Surrogate-model predictions

PtGe2(010) covered by BaAg5(10-10) by ML-predicted r²SCAN+rVV10 -> separation work 2 J/m^2
BAsO4(100) covered by hexagonal BN(0001) by ML-predicted r²SCAN+rVV10 -> separation work 0.2 J/m^2
SnO2(100) covered by Mo5Si3(100) by ML-predicted r²SCAN+rVV10 (remark: this method failed a lab check: work of separation) -> separation work 2.9 J/m^2
LaYO3(110) covered by BaAg5(0001) by ML-predicted r²SCAN+rVV10 (remark: this method failed a lab check: work of separation) -> separation work 1.2 J/m^2
InGa3N4(010) [wurtzite (11-20)] covered by Ag2ZnSiO4(010) by ML-predicted r²SCAN+rVV10 -> separation work 1.3 J/m^2
B6As(10-11) covered by LaRu2(110) by ML-predicted r²SCAN+rVV10 (remark: this method failed a lab check: work of separation) -> separation work 3.9 J/m^2
tetragonal GeO2(110) covered by KHgF3(110) by ML-predicted r²SCAN+rVV10 -> separation work 1.6 J/m^2
Ti2O(10-10) covered by Pd(100) by ML-predicted r²SCAN+rVV10 -> separation work 5.5 J/m^2
Os(0001)/Sc-terminated ScB2(0001) stack by ML-predicted r²SCAN+rVV10 (remark: this method has passed no lab check, and failed one on pairs that react) -> ideal work of separation (W_sep) 4.7 J/m^2
AgIn5Se8(001) covered by ScAl3(100) by ML-predicted r²SCAN+rVV10 (remark: this method failed a lab check: work of separation) -> separation work 1.2 J/m^2
YOF(0001) covered by SrIn2O4(100) by ML-predicted r²SCAN+rVV10 -> separation work 0.7 J/m^2
RbSmO2(10-14) covered by Hf5Ge3(10-10) by ML-predicted r²SCAN+rVV10 (remark: this method failed a lab check: work of separation) -> separation work 1.5 J/m^2
TlF(001) covered by YAg(110) by ML-predicted r²SCAN+rVV10 (remark: this method failed a lab check: work of separation) -> separation work 1.9 J/m^2
HfSiS(001) covered by Mo2B(001) by ML-predicted r²SCAN+rVV10 -> separation work 2.8 J/m^2
Al(001)/AlF3(01−12) stack by ML-predicted r²SCAN+rVV10 (remark: this method failed a lab check: a work of adhesion's change between two substrates) -> ideal work of separation (W_sep) 0.4 J/m^2
P4/mmm NbIr(101) on P6/mmm HfB2(0001) by ML-predicted r²SCAN+rVV10 -> separation work 5.4 J/m^2